Li2InBiSe2S2 [Pmn21, No. 31] / ML-r2SCAN+rVV10 / average electron effective mass 0.4 m₀
a-SiO2/a-HfO2 interface with Cs–Y oxide interlayer (cation ratio 50:50) / ML-DFT-r2SCAN (remark: a learned potential made the glass; this method failed a lab check; the HfO2 is largely crystalline) / Vth change -1.21 V
Zn15Cr [P-6m2, No. 187], neutral zinc-site vacancy, in the zinc-rich limit / ML-DFT-r2SCAN / energy of formation 0.1 eV
a-Hf0.9B0.1O1.95 on a 1L WSe2 substrate / ML-r2SCAN with hybrid band edges (remark: a learned potential made the glass; this method failed a lab check) / CBM of the insulator relative to the semiconductor 1.5 eV
Ba4SnMoAs4Pb5O8 [I-4, No. 82] / ML-DFT-r2SCAN / static dielectric constant 28
Ni3V2O8 [R-3m] / ML-DFT-r2SCAN (remark: without LO-TO splitting) / highest-frequency Γ mode without LO–TO splitting 878 1/cm
amorphous Ge11Sb33Se56 (at.%) / ML-r2SCAN+rVV10 (remark: a learned potential made the glass) / density (d) 5.0 g/cm3
LaC2 on CdSe (10-10) / ML-r2SCAN with HSE06 band edges (remark: this method failed a lab check) / electron Schottky barrier -0.4 eV
Sc [P63/mmc, No. 194], dilute Mn impurity / ML-DFT-r2SCAN / solution energy relative to the elemental solute 0.3 eV
amorphous (HfO2)0.722(SrO)0.247(La2O3)0.031 / ML-r2SCAN+rVV10 (remark: a learned potential made the glass) / formation energy per atom (E_form) -3.7 eV/atom
KF (100) [Fm-3m] on top of SrIn2P2 (0001) [P63/mmc] / ML-r2SCAN+rVV10 (remark: this method failed a lab check) / work per unit area to separate the interface into two free surfaces 0.4 J m-2
Sc5MgN4 [I4/m, No. 87], diffusion of interstitial nitrogen, path: the easiest / ML-r2SCAN on a learned potential's paths / diffusion energy barrier 2.0 eV
LiCoGaF6 [P42nm, No. 102] / ML-r2SCAN+U / predicted bandgap energy 4.1 eV
Nb3Si [I4/mmm], (114) surface / ML-DFT-r2SCAN / S adsorption energy (r2SCAN) -3.5 eV
Ca3In2P4 [C2/c], In on Ca's site / ML-DD-RSH-CAM (remark: further charges may be stable) / trap level E_t − E_v (0/1−) 0.9 eV
MnS2 [R-3m, No. 166], (0001) facet / ML-r2SCAN+rVV10 / IP 6.2 eV
TaRu on 6H-SiC(000-1) / ML-r2SCAN with HSE06 band edges (remark: this method failed a lab check) / electron Schottky barrier 1.0 eV
Mg2Fe7Al12 [P-6, No. 174] / ML-DFT-r2SCAN / ΔH_f -0.1 eV/atom
Zn0.4375Mg0.5625S0.5625Se0.4375/GaAs0.125P0.875 on GaAs(110) / ML-HSE06 + spin-orbit coupling (remark: this method failed a lab check) / CBM of the second layer relative to the first layer -0.1 eV
In0.5Al0.0625Ga0.4375As/In0.875Ga0.125P heterostructure, pseudomorphic on InP(110) / ML-HSE06 + spin-orbit coupling (remark: this method failed a lab check) / VBM of the first layer relative to the second layer 0.4 eV
Ta3Cr3W12C17 [Pmc21, No. 26], carbon vacancy diffusion, path: the easiest / ML-r2SCAN on a learned potential's paths / diffusion energy barrier 3.0 eV
Cd(0001) on LaAlO3(11−20) (rhombohedral perovskite structure) / ML-r2SCAN+rVV10 with HSE06 band edges / electron Schottky barrier 1.2 eV
Fr2NaGdH6 [Fm-3m, No. 225] / ML-r2SCAN+rVV10 / shear modulus 13 GPa
Ti2RhIrAs2 [Pm, No. 6], selenium dopant on an arsenic site / ML-r2SCAN with HSE06 band edges (remark: further charges may be stable) / trap level E_t − E_v (1+/0) 1.7 eV
Al0.75Ga0.25As/In0.4375Al0.5625As heterostructure, pseudomorphic on InP(110) / ML-HSE06 + spin-orbit coupling (remark: this method failed a lab check) / CBM of the second layer relative to the first layer -0.1 eV
PdSn3 on Si (001) / ML-DFT-r2SCAN / specific interface energy γ_i 0.7 J m-2
a-SiO2/a-HfO2 interface with Al–Tm oxide interlayer (cation ratio 50:50) / ML-DFT-r2SCAN (remark: a learned potential made the glass; this method failed a lab check; the HfO2 is largely crystalline) / Vth change -0.09 V
Y2CaSi3 [C2221], Si migration by the interstitial mechanism, path: the easiest / ML-r2SCAN on a learned potential's paths / diffusion energy barrier 0.8 eV
P63/mmc Ru(0001) on C2/c Ba2ZnO3(001) / ML-r2SCAN+rVV10 (remark: this method failed a lab check) / work per unit area to separate the interface into two free surfaces 1.2 J m-2
NaGaO2 [P21/c, No. 14] / ML-DFT-PBEsol / predicted bandgap energy 2.6 eV
Al(N) alloy at 550 K / ML-DFT-r2SCAN / free energy change per solute atom on segregation from the bulk to grain boundaries -0.4 eV
MnSc gate electrode on a-ZrO2 / ML-DFT-r2SCAN (remark: a learned potential made the glass; this method failed a lab check) / effective work function 3.6 eV